Machine-learning estimates, not calculations

R-3m SmSI(0001) on a Pbca ZnSb(010) substrate by estimated r²SCAN+rVV10 => ideal work of separation (W$_{sep}$) 0.2 J/m²